Sr2PtAg (Fm-3m); ML-r2SCAN+rVV10; shear elastic modulus: 21.0 GPa